Calculated results with some random noise added

formula, symmetry, case, functional, remark, result
alpha-quartz SiO2, -, nearest-neighbour pair of Mg substituting for Si and Mg on the Si sublattice, approximate HSE06, Mg_Si–Mg_Si(-3) may not be converged; Mg_Si–Mg_Si can rearrange into a lower defect, binding energy (positive if they attract) (Mg_Si(-2) + Mg_Si(-1) → Mg_Si–Mg_Si(-3)) -0.38 eV
CuAu-type InGaAs2, -, "one Si atom in place of a host In atom with the Zn-on-Ga substitution as its nearest neighbour, an ordered alloy", approximate HSE06, -, binding energy in the neutral charge state 0.7 eV
tungstenite (WS2), P63/mmc, nitrogen atom occupying a sulfur site next to a vacant sulfur site, approximate HSE06, -, E_B (neutral) 0.13 eV
zircon-type HfSiO4, -, nearest-neighbour pair of substitutional Si on the Hf site and the Hf vacancy, approximate HSE06, -, binding energy of the -1 complex 2.66 eV
wurtzite GaN, P63mc, Mg on Ga's site next to Sc on Ga's site, approximate HSE06, -, binding energy of the neutral pair 0.07 eV
HfZrO4, Pc, "Ga on Hf's site next to Si on Hf's site, an ordered alloy", approximate HSE06, -, E_B (neutral) 0.92 eV
monoclinic HfO2, -, substitutional Ta on the Hf site in the first coordination shell of S at a site normally held by O, approximate HSE06, a level of S_O–Ta_Hf may be missing, binding energy of the neutral pair 0.34 eV
wurtzite AlN, P63mc, Ge_Al-S_N pair, approximate HSE06, -, binding energy (attraction positive) for Ge_Al(-1) + S_N(+1) → Ge_Al–S_N(0) 0.97 eV
zinc-blende CdTe, -, V_Te vacancy beside Ag replacing a Cd atom, approximate HSE06, -, charge-conserving binding energy for Ag_Cd(-1) + v_Te(+2) → Ag_Cd–v_Te(+1) 1.33 eV
4H-SiC, -, complex of the Be_Si substitutional defect and the B-on-C substitution at nearest-neighbour separation, approximate HSE06, B_C–Be_Si can rearrange into a lower defect, pair binding energy at total charge -2 0.21 eV
tetragonal SrTiO3, -, V_O-V_Ti pair, approximate HSE06, "sensitive to the host's soft mode; the perfect host can distort, which the reference lacks; the host may rearrange around v_O–v_Ti(+1); the host may rearrange around v_Ti(-1); v_Ti can rearrange into a lower defect", pair binding energy at total charge +1 1.57 eV
diamond, -, Be_C-Be_C complex, approximate HSE06, -, binding energy (positive if they attract) (Be_C(-1) + Be_C(-1) → Be_C–Be_C(-2)) 2.37 eV
theta-Al2O3, -, complex of Mg replacing an Al atom and Si substituting for Al, approximate HSE06, -, charge-conserving binding energy for Mg_Al(-1) + Si_Al(-1) → Mg_Al–Si_Al(-2) -0.15 eV
β-Ga2O3, -, Ca on Ga's site next to interstitial Ga, approximate HSE06, -, equilibrium binding energy at the conduction band's bottom 0.64 eV
zinc-blende GaAs, -, nearest-neighbor pair of silicon at a gallium site and copper on the gallium site, approximate HSE06, -, pair binding energy at total charge -1 0.25 eV
rhombohedral LaAlO3, -, nearest-neighbor pair of Sr replacing a La atom and F on the O site, approximate HSE06, -, binding energy with the Fermi level at mid-gap 0.55 eV
zinc-blende InP, -, complex of selenium in place of one phosphorus atom and a missing phosphorus atom, approximate HSE06, the host may rearrange around Se_P–v_P(0), binding energy with pair and constituents neutral 1.34 eV
diamond-cubic Ge, Fd-3m, first-neighbour pair formed by the Ge monovacancy and the P_Ge substitutional defect, approximate HSE06, -, binding energy (positive if they attract) (P_Ge(+1) + v_Ge(-1) → P_Ge–v_Ge(0)) 0.83 eV
Si-I, -, empty Si lattice site with an extra O atom between lattice sites as its nearest neighbour, approximate HSE06, -, binding energy of the complex formed via v_Si(+1) + O_i(0) → v_Si–O_i(+1) 1.83 eV
c-In2O3, -, complex of a Si atom occupying an In site and W substituting for In, approximate HSE06, -, binding energy at E_F = mid-gap 0.2 eV
wurtzite ZnO, -, Al on Zn's site next to Al on Zn's site, approximate HSE06, -, neutral-state association energy -0.44 eV
cubic Y2O3, -, complex of F at an O site and F on the O site, approximate HSE06, -, energy released by the reaction F_O(-1) + F_O(0) → F_O–F_O(-1) 0.51 eV
monoclinic ZrO2, -, Cl_O-Y_Zr complex, approximate HSE06, -, binding energy (positive if they attract) (Fermi level at mid-gap) 0.55 eV
B1 MgO, -, vacant Mg site paired with a H_i interstitial, approximate HSE06, -, binding energy associated with v_Mg(-2) + H_i(+1) → v_Mg–H_i(-1) 3.09 eV